formula & symmetry & system & functional & formation energy [eV] \\
\hline
B$_{3}$N$_{6}$NaSr$_{4}$ & Im-3m & neutral nitrogen vacancy, N-rich & ML-r2SCAN & 4.11 \\
AuCeSb$_{2}$ & P4/nmm & neutral antimony vacancy, Sb-rich & ML-r2SCAN & 1.13 \\
GeMo$_{2}$O$_{8}$ & P-31c & neutral oxygen vacancy, O-rich & ML-r2SCAN+rVV10 & 3.77 \\
CeIr2Co2 intermetallic & Fddd, no. 70 & v_Ce× defect, Ce-rich conditions & ML-r2SCAN & 4.40 \\
Ge$_{2}$Li$_{4}$Th & P4$_{2}$/mnm & neutral lithium vacancy, Li-rich & ML-r2SCAN & 1.03 \\
CsCd2InTe4 & I-42m & neutral Cs vacancy, Cs-rich & ML-r2SCAN+rVV10 & 3.49 \\
AgIr$_{2}$Sc & P4/mmm & neutral silver vacancy, Ag-rich & ML-r2SCAN & 1.05 \\
O$_{2}$Pt & P-3m1 & neutral platinum vacancy, Pt-rich & ML-r2SCAN+rVV10 & 5.64 \\
AgPdGe & P-62m & neutral Ge vacancy, Ge-rich & ML-r2SCAN & 0.64 \\
YVRu2 & P4/mmm & neutral Y vacancy, Y-rich & ML-r2SCAN & 2.52 \\
Cu$_{2}$GeSe$_{3}$TeZn & Cm & neutral copper vacancy, Cu-rich & ML-r2SCAN+rVV10 & 0.11 \\
Ag$_{3}$Ba$_{6}$Pd & P2$_{1}$/m & neutral palladium vacancy, Pd-rich & ML-r2SCAN & 1.31 \\
Cu$_{2}$Sn & P-62m & neutral tin vacancy, Sn-rich & ML-r2SCAN & 0.07 \\
Nb$_{2}$O$_{9}$RhSr$_{2}$Tl & P-3m1 & neutral oxygen vacancy, O-rich & ML-r2SCAN & 4.18 \\
Se$_{8}$Ta$_{2}$Zn$_{3}$ & Pbam & neutral tantalum vacancy, Ta-rich & ML-r2SCAN & 5.47 \\
GaTiPt2 & R-3m & neutral Ga vacancy, Ga-rich & ML-r2SCAN & 1.47 \\